At the ML-rev-vdW-DF2 level, MoOsC (space group P6<sub>3</sub>mc, no. 186) shows a ρ<sub>calc</sub> of 14 g/cm3.